Estimates, from a fitted model

For each compound: ML-estimated Debye temperature [K]; ML-estimated bulk modulus [GPa]
Na₀.₈₅Li₀.₁₅Sb (P2₁/c, monoclinic) is 186 21.9
ZrTa₀.₁₄As₁.₂₆Se₀.₅ is 327 110
CaSb₂Ag₄ is 164 57
LaPt2Al2O is 312 154
PrBe₁₃ is 890 111
LaNb₁₂Ir₄ is 320 203
Hf₀.₈₁Ta₀.₁₉ is 167 106
Nb20.4Ru5.244Ir0.456N3.9 is 391 264
Y₂Pd₃B is 271 127
ZnGeSb2 is 259 57
Sm₂Al₄CoGe₂ is 370 90
RbSi₂Au₃ is 187 66
SmFe₂Cd₂ is 232 72
LuMgNi4 is 343 137
AuOs₄As₁₂ is 346 157
Fe₄TiP₂ is 449 152
SrSO₂ is 333 57
Ba₀.₅₈Sr₀.₄₂Pb₃ is 128 34.9
HgY2Se4 is 186 61
SrCo₅ is 318 98
Sr₂GeO₄ is 401 88
CaTe₂Br is 167 26.7
CaPt₂B₂ is 275 159
SrGeAs₃ is 241 42.2